Rough figures, taken from calculations and perturbed at random

A pair made of a Sn dopant on a Ga site and a Ca dopant on a Ga site in monoclinic Ga₂O₃ was studied in approximate hybrid DFT (HSE06), where its association energy for Fermi energy at mid-gap (> 0 is attractive) equals 0.72 eV.